Values estimated by a neural network for materials that may not exist (not first-principles results):

Crystal	Space group	System	Theory	Result
Ba6Mg23Si	Fm-3m, #225	(111)-oriented surface	ML-RPBE	ΔE_H (RPBE) -0.40 eV
Ba2BeSe3	Pnma, #62	(013)-oriented surface	an ML model of the study of adsorption in HSE06+D4 (starting from r2SCAN's structures)	HSE06+D4 adsorption energy of fluorine -0.05 eV
Rb6NaYZr2As6	Ibam, #72	(211)-oriented surface	an ML model of the study of adsorption in HSE06+D4 (starting from r2SCAN's structures)	HSE06+D4 adsorption energy of oxygen -0.77 eV
Ca2Pr3Hf5N10	P-42m	(001) surface	an ML model of the study of adsorption in HSE06 (starting from r2SCAN's structures)	energy of hydrogen adsorption with the Heyd–Scuseria–Ernzerhof (HSE06) functional -0.48 eV
SmTiC	I4/mmm	(001) surface	ML-r2SCAN	O adsorption energy (r2SCAN) -2.73 eV
GeRuSe	P21, #4	(100)-oriented surface	an ML model of the study of adsorption in HSE06 (starting from r2SCAN+rVV10's structures)	CO adsorption energy (HSE06) -1.86 eV
MgFeSn2	Cmcm	(110) surface	ML-RPBE	ΔE_O (RPBE) -0.66 eV
Rb2Sr2Ca5	P4/nmm, #129	(001)-oriented surface	an ML model of the study of adsorption in HSE06+D4 (starting from r2SCAN's structures)	HSE06+D4 adsorption energy of hydrogen -0.50 eV
TlAgTb2Te4	I-4	(110) surface	ML-RPBE	ΔE_N (RPBE) 1.28 eV
Ag6Cu7	I4/mmm, #139	(110)-oriented surface	an ML model of the study of adsorption in HSE06 (starting from r2SCAN's structures)	energy of hydrogen adsorption with the Heyd–Scuseria–Ernzerhof (HSE06) functional -0.12 eV
Ti5Mn5NbIn12Pd	P4mm, #99	(102)-oriented surface	an ML model of the study of adsorption in HSE06+D4 (starting from r2SCAN's structures)	energy of adsorption of OH from the D4-corrected HSE06 hybrid functional -1.62 eV
Cr2Ru3N	P-6m2, #187	(21-32)-oriented surface	ML-BEEF-vdW, on RPBE's structures	ΔE_CO* (BEEF-vdW) -2.09 eV
Sm2Rh3Au	R-3m	(01-12) surface	ML-RPBE	ΔE_N (RPBE) -0.50 eV
Ti19C16As4	R-3m, #166	(10-17)-oriented surface	ML-RPBE	ΔE_O (RPBE) -0.39 eV
Sc5Tl4	P63/mcm, #193	(10-11)-oriented surface	ML-RPBE	DFT-RPBE OH adsorption energy -2.24 eV
Sr2AgAl3	R-3m, #166	(10-11)-oriented surface	an ML model of the study of adsorption in HSE06+D4 (starting from r2SCAN's structures)	energy of adsorption of OH from the D4-corrected HSE06 hybrid functional -1.76 eV
K2SnAs2O6	P-3m1, #164	(0001)-oriented surface	an ML model of the study of adsorption in HSE06 (starting from r2SCAN+rVV10's structures)	energy of sulfur adsorption with the Heyd–Scuseria–Ernzerhof (HSE06) functional 1.36 eV
LiAg5In4	P-1, #2	(02-1)-oriented surface	an ML model of the study of adsorption in HSE06 (starting from r2SCAN's structures)	CO adsorption energy (HSE06) -0.29 eV
MgIn2Se4	I-42m	(102) surface	ML-r2SCAN	adsorption energy of HCOO calculated with the r²SCAN functional -0.94 eV
Rh2Be	I4/mmm, #139	(001)-oriented surface	ML-RPBE	ΔE_C (RPBE) 1.25 eV
TiPd3Zn2	Pnma, #62	(100)-oriented surface	ML-RPBE	ΔE_N (RPBE) -0.66 eV
Zr4BN2	Cmcm, #63	(130)-oriented surface	ML-RPBE	ΔE_N (RPBE) -2.59 eV
BaPt12Cu21Zn2	R-3, #148	(0001)-oriented surface	ML-RPBE	ΔE_C (RPBE) 3.21 eV
SrZrSi	I4/mmm	(001) surface	an ML model of the study of adsorption in HSE06+D4 (starting from r2SCAN's structures)	energy of adsorption of OH from the D4-corrected HSE06 hybrid functional -1.55 eV